orthorhombic Y4C5(110)/tetragonal Ca2ZnN2(001)
functional: ML-r²SCAN+rVV10
remark: this method failed a lab check
work of separation: 1.22 J/m²

orthorhombic TaVO5(100)/trigonal Pd3P2S8(0001)
functional: ML-r²SCAN+rVV10
remark: this method failed a lab check
work of separation: 0.12 J/m²

Im-3m Na(100) on R-3m PtTe(0001)
functional: ML-r²SCAN+rVV10
remark: this method failed a lab check
work of separation: 1.00 J/m²

C2/c Pd5B2(201) on R-3 CaSnO3(10-14)
functional: ML-r²SCAN+rVV10
remark: this method failed a lab check
work of separation: 1.67 J/m²

cubic RbBr(110)/tetragonal MnF2(110)
functional: ML-r²SCAN+rVV10
remark: this method failed a lab check
work of separation: 0.45 J/m²

tetragonal AlInP2(001) [zincblende (100)]/orthorhombic As2O5(100)
functional: ML-r²SCAN+rVV10
remark: this method failed a lab check
work of separation: 1.77 J/m²

rhombohedral Sb2TeSe2(0001)/cubic NaBr(100)
functional: ML-r²SCAN+rVV10
remark: this method failed a lab check
work of separation: 0.22 J/m²

P63/mmc Ti(0001) on F-43m ZnSe(100), fit 2
functional: ML-r²SCAN+rVV10
remark: this method failed a lab check
work of separation: 2.76 J/m²

tetragonal Mo5Si3(101)/hexagonal Sm(0001)
functional: ML-r²SCAN+rVV10
remark: this method failed a lab check
work of separation: 3.38 J/m²

Cmcm YSi(111) on P21/m Zn3Mo2O9(101)
functional: ML-r²SCAN+rVV10
remark: this method failed a lab check
work of separation: 1.52 J/m²

hexagonal La(0001)/hexagonal La(0001), coincidence cell 2
functional: ML-r²SCAN+rVV10
remark: this method failed a lab check
work of separation: 1.78 J/m²

Cmcm CaSO4(010) on Aea2 Si2CN4(100)
functional: ML-r²SCAN+rVV10
remark: this method failed a lab check
work of separation: 0.79 J/m²

hexagonal Ti2AlC(0001)/cubic Cs2PbCl6(110)
functional: ML-r²SCAN+rVV10
remark: this method failed a lab check
work of separation: 3.32 J/m²

Fd-3m LaMg2(110) on P63/mmc Zr3Ga3C5(0001)
functional: ML-r²SCAN+rVV10
remark: this method failed a lab check
work of separation: 2.18 J/m²

α-Ga(001)/cubic C(110)
functional: ML-r²SCAN+rVV10
remark: this method failed a lab check
work of separation: 3.15 J/m²

orthorhombic YF3(010)/tetragonal PbTiO3(100)
functional: ML-r²SCAN+rVV10
remark: this method failed a lab check
work of separation: 0.97 J/m²